(101)-oriented Ta₁₃Co₃ surface (No. 123) / ML-r2SCAN / adsorption energy of N by r2SCAN: -2.90 eV
KCuZrI₇ (No. 2) / ML-r2SCAN (remark: without LO-TO splitting) / highest zone-center phonon: 216 cm⁻¹
1L-WSe₂ covered by amorphous Al₂Zn₂O₅ / ML-r2SCAN with hybrid band edges (remark: a learned potential made the glass; this method failed a lab check) / electron barrier: 0.64 eV
Mg₈Mn₃In₁₆Ir₆ (No. 38) / ML-r2SCAN / plasma frequency: 2.66 eV
Mo(110)/CaMoO₄(112) interface / ML-r2SCAN+rVV10 (remark: this method failed a lab check) / work of separation: 1.49 J/m²
amorphous Si73B16Al11 oxynitride with 71% N / ML-r2SCAN with HSE06's shift (remark: a learned potential made the glass; this method failed a lab check) / predicted Tauc gap: 4.74 eV
melt-quenched amorphous Zr₀.₆₄Y₀.₀₅N₀.₃₁ / ML-r2SCAN (remark: a learned potential made the glass) / density: 6.33 g/cm³
Mn4CoAl5 (P4/mmm) / ML-r2SCAN / bulk modulus: 107 GPa
SiGe (Ge fraction 0.5)/GaAsP (P fraction 0.625) interface grown on GaAs(110) / ML-HSE06 with spin–orbit coupling (remark: this method failed a lab check) / hole barrier from the first layer into the second: 0.41 eV
InSb covered by amorphous In₂O₃ / ML-r2SCAN with hybrid band edges (remark: a learned potential made the glass; this method failed a lab check) / electron barrier: -0.05 eV
CuZn(110) on PbF2(110) (fluorite structure) / ML-r2SCAN+rVV10 (remark: this method failed a lab check) / work of separation: 0.48 J/m²
Zn(0001)/Ta-terminated Ta₂B(001) interface / ML-r2SCAN+rVV10 (remark: this method failed a lab check) / work of separation: 3.36 J/m²